{"compound": "RuTeSe", "space_group": "Pbca", "system": "neutral Ru vacancy, Ru-rich", "method": "ML-r2SCAN meta-GGA", "E_form [eV]": 1.91}